Surrogate-model predictions

* Fm-3m Ac(111)/P6_3/mmc ZrNi3(10-10): surrogate r2SCAN+rVV10 work of separation 3.14 J m⁻²
* Rh(111) on ZrSi(111) (FeB type): surrogate r2SCAN+rVV10 (remark: this method has passed no lab check, and failed one on pairs that react) work of separation 4.44 J m⁻²
* Fm-3m Yb(100) on Fd-3m YPt2(110): surrogate r2SCAN+rVV10 work of separation 3.09 J m⁻²
* Fd-3m Gd2Sn2O7(110)/F-43m AlP(110): surrogate r2SCAN+rVV10 work of separation 1.3 J m⁻²
* I4/mcm Ta2Ni(211)/Cmcm Pd3S(001): surrogate r2SCAN+rVV10 work of separation 4.28 J m⁻²
* P6/mmm LaCu2(10-11)/Pnma PdGe(101): surrogate r2SCAN+rVV10 work of separation 2.42 J m⁻²
* P6_3/mmc Tc(0001)/P2_1/m ZrSe3(001): surrogate r2SCAN+rVV10 (remark: this method failed a lab check: work of separation) work of separation 1.83 J m⁻²
* C2/m TaSb2(10-1)/Pmn2_1 WTe2(001): surrogate r2SCAN+rVV10 work of separation 0.32 J m⁻²
* Nb(110) on SiO2(101) (α-cristobalite structure): surrogate r2SCAN+rVV10 (remark: this method failed a lab check: a work of adhesion's change between two substrates) work of separation 0.7 J m⁻²
* I4/mmm NbGa3(112)/P4_2/mnm RuO2(100): surrogate r2SCAN+rVV10 work of separation 2.44 J m⁻²
* I4/mmm WSi2(001)/Fm-3m HgF2(100): surrogate r2SCAN+rVV10 (remark: this method failed a lab check: work of separation) work of separation 3.49 J m⁻²
* P4/mmm MnIr(112)/R-3m Sb(0001): surrogate r2SCAN+rVV10 work of separation 2.14 J m⁻²
* AgMg(110) on B-ended Ta2B(001) (CuAl2 structure): surrogate r2SCAN+rVV10 (remark: this method has passed no lab check, and failed one on pairs that react) work of separation 2.62 J m⁻²
* Fm-3m CaF2(110)/Fm-3m Cs2TeCl6(110): surrogate r2SCAN+rVV10 work of separation 0.2 J m⁻²
* Pnma MgB4(101)/P2_12_12_1 BeO2H2(001): surrogate r2SCAN+rVV10 work of separation 1.34 J m⁻²
* Pmmn CuTe(001)/P-62m Pd2Si(10-10): surrogate r2SCAN+rVV10 work of separation 0.94 J m⁻²
* I4_1/amd YSi2(101)/Pnma YCuS2(101): surrogate r2SCAN+rVV10 (remark: this method failed a lab check: work of separation) work of separation 1.61 J m⁻²
* Fm-3m ZrC(100)/Pm-3m PrHg(110): surrogate r2SCAN+rVV10 work of separation 1.8 J m⁻²
* Pm-3m CoGa(111) on P63/mmc MoTe2(0001): surrogate r2SCAN+rVV10 (remark: this method failed a lab check: work of separation) work of separation 1.19 J m⁻²
* P6_3/mmc CrSb(10-10)/Fm-3m Ag(100): surrogate r2SCAN+rVV10 work of separation 1.52 J m⁻²
* I4/mcm Zr2Si(101) on Pmc21 AlGaN2(010) [wurtzite (10-10)]: surrogate r2SCAN+rVV10 (remark: this method failed a lab check: work of separation) work of separation 2.77 J m⁻²
* Cmcm YGe3(010)/Pm-3m CsPbCl3(100): surrogate r2SCAN+rVV10 (remark: this method failed a lab check: work of separation) work of separation 1.2 J m⁻²
* P-62m Pd2Ge(11-21)/P6_3/mmc Zr2InN(0001): surrogate r2SCAN+rVV10 work of separation 3.95 J m⁻²
* R-3m BaNiF6(11-20)/I-42d CuAlS2(101): surrogate r2SCAN+rVV10 work of separation 0.77 J m⁻²